ML estimates for known or invented materials (not first-principles results)

crystal & theory & electron barrier height [eV] \\
\hline
Mg$_{2}$SiO$_{4}$(100) (olivine structure) covered by Nb(110) & ML-r2SCAN+rVV10 with HSE06 band edges & 2.41 \\
C(110) (diamond structure) covered by Pd(111) & ML-r2SCAN+rVV10 with HSE06 band edges & 3.99 \\
MgWO$_{4}$(−111) (wolframite structure) covered by Ir(111) & ML-r2SCAN+rVV10 with HSE06 band edges & 1.30 \\
YOF(0001) (rhombohedral oxyfluoride structure) covered by V(110) & ML-r2SCAN+rVV10 with HSE06 band edges & 2.23 \\
MgWO$_{4}$(−111) (wolframite structure) covered by Ni(001) & ML-r2SCAN+rVV10 with HSE06 band edges & 0.94 \\
Zr-terminated SrZrO$_{3}$(101) (orthorhombic perovskite structure) covered by Li(110) & ML-r2SCAN+rVV10 with HSE06 band edges & 0.59 \\
Fe(110) on InTaO4(−111) (wolframite structure) & ML-r2SCAN+rVV10 with HSE06 band edges & 1.76 \\
Ga$_{2}$O$_{3}$(010) (β-gallia structure) covered by CuAu(101) & ML-r2SCAN+rVV10 with HSE06 band edges & 1.52 \\